## Cs₂MgGe₄ (space group Imm2, #44)
ML-r2SCAN results
shear elastic modulus: 8.4 GPa

## Ag (space group Fm-3m), dilute Mn solute
ML-r2SCAN results
solution energy relative to the elemental solute: 0.21 eV

## Ca3CuGa3 (space group C2/m)
ML-r2SCAN results
estimated band gap E_g: 0.00 eV

## Tl₂TeO₄(10-1) surface (space group P-1, #2)
ML-r2SCAN+rVV10 results
ionization energy: 5.43 eV